Estimates from a network trained on simulations for known or invented materials

Q: What does ML-r2SCAN+rVV10 give for monolayer ZrSe2 on VSe2?
A: The unrelaxed work of separation is 0.3 J/m².

Q: What does ML-r2SCAN+rVV10 give for Cd(10$\bar{1}$0)/SnSe monolayer?
A: The unrelaxed work of separation is 0.6 J/m².

Q: What does ML-r2SCAN+rVV10 give for Sb(01$\bar{1}$2)/WSi$_{2}$N$_{4}$ monolayer?
A: The unrelaxed work of separation is 0.3 J/m².

Q: What does ML-r2SCAN+rVV10 give for Au(100)/PbI$_{2}$ monolayer?
A: The unrelaxed work of separation is 0.4 J/m².